Machine-learning estimates for known or invented materials (not calculations):

| Crystal | Space group | Theory | Refractive index at 589 nm |
|---|---|---|---|
| Cr(BF4)F2 | C2/m | ML-r2SCAN+U shifted to the HSE06 gap | 1.46 |
| GdPuO5 | C2/c | ML-r2SCAN shifted to the HSE06 gap | 2.42 |
| EuAsO2Cl | #11 | ML-r2SCAN shifted to the HSE06 gap | 2.09 |
| BaScF5 | #15 | ML-r2SCAN shifted to the HSE06 gap | 1.53 |